{"compound": "YIr₂(110) (Fd-3m) contact to BaHCl(001) (P4/nmm)", "method": "ML-r2SCAN+rVV10 with HSE06 band edges", "remark": "this method failed a lab check", "n-SBH [eV]": 1.48}
{"compound": "PdTe(0001) (P6₃/mmc) contact to SiGe(110) (F-43m)", "method": "ML-r2SCAN+rVV10 with HSE06 band edges", "remark": "this method failed a lab check", "n-SBH [eV]": 0.85}
{"compound": "PtSb(10-10) (P6₃/mmc) contact to NaH(100) (Fm-3m), lattice match 2", "method": "ML-r2SCAN+rVV10 with HSE06 band edges", "remark": "this method failed a lab check", "n-SBH [eV]": 3.65}
{"compound": "LaRh(010) (Cmcm) contact to CdF₂(111) (Fm-3m)", "method": "ML-r2SCAN+rVV10 with HSE06 band edges", "remark": "this method failed a lab check", "n-SBH [eV]": 0.07}
{"compound": "Al(100) (Fm-3m) contact to SnTe(100) (Fm-3m)", "method": "ML-r2SCAN+rVV10 with HSE06 band edges", "remark": "this method failed a lab check", "n-SBH [eV]": 0.36}
{"compound": "Ti₃O(10-10) (P-31c) contact to CaF₂(111) (Fm-3m)", "method": "ML-r2SCAN+rVV10 with HSE06 band edges", "remark": "this method failed a lab check", "n-SBH [eV]": 1.90}
{"compound": "Ru(0001) (P6₃/mmc) contact to SrGa₄O₇(100) (C2/c)", "method": "ML-r2SCAN+rVV10 with HSE06 band edges", "remark": "this method failed a lab check", "n-SBH [eV]": 1.39}
{"compound": "MgAg(100) (Pm-3m) contact to Bi₁₂GeO₂₀(100) (I23)", "method": "ML-r2SCAN+rVV10 with HSE06 band edges", "remark": "this method failed a lab check", "n-SBH [eV]": 0.32}
{"compound": "ScGe₂(010) (Cmcm) contact to K₂PtCl₄(111) (P4/mmm)", "method": "ML-r2SCAN+rVV10 with HSE06 band edges", "remark": "this method failed a lab check", "n-SBH [eV]": 0.59}
{"compound": "TaAs(001) (I4₁md) contact to BaCu₂S₂(001) (Pnma)", "method": "ML-r2SCAN+rVV10 with HSE06 band edges", "remark": "this method failed a lab check", "n-SBH [eV]": 1.23}
{"compound": "Ta₂Ni(110) (I4/mcm) contact to ZrO₂(100) (Pca2₁)", "method": "ML-r2SCAN+rVV10 with HSE06 band edges", "remark": "this method failed a lab check", "n-SBH [eV]": 1.16}
{"compound": "Pr(0001) (P6₃/mmc) contact to BeO(10-10) (P6₃mc)", "method": "ML-r2SCAN+rVV10 with HSE06 band edges", "remark": "this method failed a lab check; 4f levels left out", "n-SBH [eV]": 4.20}
{"compound": "AcH₂(111) (Fm-3m) contact to ZnS(100) (F-43m)", "method": "ML-r2SCAN+rVV10 with HSE06 band edges", "remark": "this method failed a lab check", "n-SBH [eV]": 0.96}
{"compound": "Im-3m Nb(110) on P42/mnm CoF2(100)", "method": "ML-r2SCAN+rVV10 with HSE06 band edges", "remark": "this method failed a lab check", "n-SBH [eV]": 2.46}
{"compound": "P-3m1 ZrTe2(0001) on C2/c SrGeO3(10-1)", "method": "ML-r2SCAN+rVV10 with HSE06 band edges", "remark": "this method failed a lab check", "n-SBH [eV]": 1.69}
{"compound": "Pnma NiGe(001) on P3121 GaPO4(10-10)", "method": "ML-r2SCAN+rVV10 with HSE06 band edges", "remark": "this method failed a lab check", "n-SBH [eV]": 0.83}
{"compound": "Ta₂C(10-10) (P-3m1) contact to SrZn₂P₂(0001) (P-3m1)", "method": "ML-r2SCAN+rVV10 with HSE06 band edges", "remark": "this method failed a lab check", "n-SBH [eV]": 0.52}
{"compound": "Nb(110) (Im-3m) contact to BaZnOS(010) (Cmcm)", "method": "ML-r2SCAN+rVV10 with HSE06 band edges", "remark": "this method failed a lab check", "n-SBH [eV]": 0.51}
{"compound": "MoTe₂(001) (P2₁/m) contact to Ba₂MgWO₆(110) (Fm-3m), lattice match 3", "method": "ML-r2SCAN+rVV10 with HSE06 band edges", "remark": "this method failed a lab check", "n-SBH [eV]": 1.62}
{"compound": "Co(0001) (P6₃/mmc) contact to Cu₂ZnSnS₄(100) (I-4)", "method": "ML-r2SCAN+rVV10 with HSE06 band edges", "remark": "this method failed a lab check", "n-SBH [eV]": 0.63}
{"compound": "Al(100) (Fm-3m) contact to Sc₂Te₃(001) (Fddd)", "method": "ML-r2SCAN+rVV10 with HSE06 band edges", "remark": "this method failed a lab check", "n-SBH [eV]": 0.17}
{"compound": "Be(0001) (P6₃/mmc) contact to GeO₂(100) (P4₂/mnm)", "method": "ML-r2SCAN+rVV10 with HSE06 band edges", "remark": "this method failed a lab check", "n-SBH [eV]": -0.18}
{"compound": "NbPd₃(001) (I4/mmm) contact to FeAs₂(101) (Pnnm), lattice match 2", "method": "ML-r2SCAN+rVV10 with HSE06 band edges", "remark": "this method failed a lab check", "n-SBH [eV]": 0.69}
{"compound": "Y₅Ge₃(10-10) (P6₃/mcm) contact to MgMoO₄(110) (C2/m)", "method": "ML-r2SCAN+rVV10 with HSE06 band edges", "remark": "this method failed a lab check", "n-SBH [eV]": 0.65}